# Predictions of a model fitted to DFT for materials that may not exist (not calculations)

When Dy3ZnAlS7 (space group No. 173) (temperature: 300 K) is calculated with ML-r2SCAN, the median relaxation time τ of the heat carriers is 13.2 ps. When ZnInAlTe2Se2 (space group C2/c) is calculated with ML-r2SCAN, the bandgap (r2SCAN, SOC not included) is 1.50 eV.